Values estimated by a neural network for known or invented materials

crystal	theory	unrelaxed work of separation [J/m²]
α-In<sub>2</sub>Se<sub>3</sub> monolayer (tetrahedral In down) on an Au (111) electrode	ML-r2SCAN+rVV10	0.51
TiS<sub>3</sub> monolayer on a TiN (100) electrode	ML-r2SCAN+rVV10	1.15
monolayer HfSe2 on PtTe	ML-r2SCAN+rVV10	0.29
SnSe<sub>2</sub> monolayer on a Ru (0001) electrode	ML-r2SCAN+rVV10	5.22
ZrNCl monolayer on a Tl (0001) electrode	ML-r2SCAN+rVV10	0.37
BiOI monolayer on a Zr (0001) electrode	ML-r2SCAN+rVV10	1.17
GeS monolayer on a 1T-TaSe<sub>2</sub> electrode	ML-r2SCAN+rVV10	0.32
monolayer Bi2Te3 on Zn(10-10)	ML-r2SCAN+rVV10	0.42
PdSe<sub>2</sub> monolayer on a Pt (100) electrode	ML-r2SCAN+rVV10	2.27
monolayer BiOBr on Td-MoTe2	ML-r2SCAN+rVV10	0.21
monolayer WSi2N4 on RuO2(110)	ML-r2SCAN+rVV10	0.41
PtS<sub>2</sub> monolayer on a Ru (10-11) electrode	ML-r2SCAN+rVV10	2.52
HfS<sub>2</sub> monolayer on an AuIn<sub>2</sub> (111) electrode	ML-r2SCAN+rVV10	0.50
Sb<sub>2</sub>Te<sub>3</sub> monolayer on a TiN (110) electrode	ML-r2SCAN+rVV10	1.62
TiS<sub>3</sub> monolayer on a Cu (110) electrode	ML-r2SCAN+rVV10	1.51
h-BN monolayer on a Ta (100) electrode	ML-r2SCAN+rVV10	1.11
ZrNCl monolayer on a Cd (0001) electrode	ML-r2SCAN+rVV10	0.36
monolayer α-In2Se3 (octahedral In down) on Rh(100)	ML-r2SCAN+rVV10	3.63
SnS<sub>2</sub> monolayer on a Cu<sub>3</sub>Au (111) electrode	ML-r2SCAN+rVV10	1.33
monolayer ZrNCl on Cu(100)	ML-r2SCAN+rVV10	0.44
monolayer PdSe2 on Al(110)	ML-r2SCAN+rVV10	1.99
ZrSe<sub>2</sub> monolayer on a TaSe<sub>2</sub> electrode	ML-r2SCAN+rVV10	0.26
Bi<sub>2</sub>Te<sub>3</sub> monolayer on a Sb (0001) electrode	ML-r2SCAN+rVV10	0.29
h-BN monolayer on a V (110) electrode	ML-r2SCAN+rVV10	1.57